Compound & Space group & Theory & Electronic part of the relative permittivity (ε_el) \\
\hline
Pb4Sb6S13 & C2/m & ML-r2SCAN+rVV10 and PBEsol+U & 12.7 \\